None of the values below was calculated or measured; each is a machine-learned estimate of what the named method would yield. Some random noise has been added.

System: interstitial Na sitting between the ScAs film and the Si(001) surface (remark: an idealized interface); functional: ML-predicted r2SCAN; segregation energy (best interface site versus semiconductor bulk, negative values favour pile-up): -1.2 eV.
The value we adopt for the ML-predicted r2SCAN segregation energy per atom (most stable interface position minus a position inside the semiconductor) of a substitutional Te atom where HfGe2 meets Si(001) (remark: an idealized interface) is -1.89 eV.
The short answer is that the ML-predicted r2SCAN energy of segregation (dopant at the optimal interface site minus dopant in the semiconductor) for an extra Co atom between lattice sites at the interface between NbCo2Ga (relaxed from COD 1524143) and Si(001) (remark: an idealized interface) is -2.0 eV.
The ML-predicted r2SCAN data give the segregation energy (best interface site versus semiconductor bulk, negative values favour pile-up) for interstitial Cl at the boundary between Si(001) and a film of WSi2 (remark: an idealized interface) as about -4.3 eV.
Next is a single F interstitial located at the Ge(110)/Yb (fcc) boundary (remark: an idealized interface), where ML-predicted r2SCAN puts the best-site segregation energy (interface minus semiconductor interior) at about -3.1 eV.
Evaluating the segregation energy per dopant atom for a substitutional Sb atom in the interfacial region of Sc/SiGe(001) (remark: an idealized interface) with ML-predicted r2SCAN gives -1.0 eV.
Next is Zn at an interstitial site at the V5Si3/Ge(001) interface (remark: an idealized interface), where ML-predicted r2SCAN puts the segregation energy per atom (most stable interface position minus a position inside the semiconductor) at -2.0 eV.
For Sb at a site normally held by Si at the junction of Ta3Sn and Si(111) (remark: an idealized interface), the segregation energy at the ML-predicted r2SCAN level of theory is -0.66 eV.
Question: For a single H interstitial at the interface of Er5Si3 on Si(001) (remark: an idealized interface), what is the segregation energy (final minus initial energy as the dopant leaves the semiconductor interior for the best interface site) in ML-predicted r2SCAN? Answer: -1.5 eV.
Evaluating the dopant segregation energy (best interface site relative to the semiconductor interior, negative if the interface is preferred) for P on the Ge sublattice at the interface that Ge(001) forms with Pt3Sn (remark: an idealized interface) with ML-predicted r2SCAN gives -1.12 eV.
Going by ML-predicted r2SCAN, the segregation energy per dopant atom for Fe at an interstitial site at the interface that Ge(110) forms with Ti5Si3 (Mn5Si3 type) (remark: an idealized interface) should be about -3.12 eV.
